crystal  symmetry  case  theory  remark  (0/-) level relative to the valence band maximum [eV]
CdCu₂Si₂Se₂S₄  Fmm2, #42  substitutional lithium on the cadmium site  ML-r2SCAN+rVV10 with HSE06 band edges  further charges may be stable  0.22